A fitted model's guesses for possibly hypothetical materials (not first-principles results)

ML-r2SCAN gives the (110) surface of Mg2InSbN4 (Pmn21) (from the bulk band edges) an E_vac − E_VBM of 5.22 eV.
ML-r2SCAN predicts that the (1 0 2) SrCdO2 surface (Pnma) (from the bulk band edges) has an E_vac − E_VBM of 4.31 eV.
ML-r2SCAN predicts that the (4-3-11) Na5Hf2AlO8 surface (R-3) (from the bulk band edges) has an E_vac − E_VBM of 5.04 eV.
ML-HSE06 gives the (0 2 1) Ca2ZnZrS5 surface (Cmc2_1) (from the bulk band edges) an E_vac − E_VBM of 6.52 eV.